Properties predicted by machine learning (not calculations).

| Crystal | Symmetry | System | Theory | Remark | Result |
|---|---|---|---|---|---|
| MgAlSbSe | R3m | - | ML-r2SCAN+rVV10 and r2SCAN | - | maximum thickness-mode electromechanical coupling coefficient k_t² 0.43 % |
| MgCdTeSe | R3m, #160 | Li-for-Cd substitution (LiCd), optimal growth conditions for forming the defect | ML-r2SCAN+rVV10 with HSE06 band edges | further charges may be stable | E_form at the VBM (q = -1) 0.95 eV |
| TlK2AuO2 | Pnma, #62 | - | ML-r²SCAN | - | highest LO phonon frequency at Γ 591 1/cm |
| Sr2ScRuO6 | P2_1/c, #14 | - | ML-r2SCAN+U | - | separation between the lowest conduction band and the next one of the same spin 0.38 eV |
| Hf2Zn3Ga2 | C2, #5 | - | ML-r²SCAN | - | maximum ρλ over the transport axes 24.2 ×10⁻¹⁶ Ω m² |
| PbP2O7 | P-1 | (10-2) surface | ML-r²SCAN | - | ESS − EV (filled surface states) 0.89 eV |
| GdGa3O6 | R-3m, #166 | - | ML-r²SCAN | - | crystallographic density Dx 6.62 g cm⁻³ |
| BaCaSiO4 | P2_1/m, #11 | - | ML-r²SCAN | - | ΔE to next CB 0.81 eV |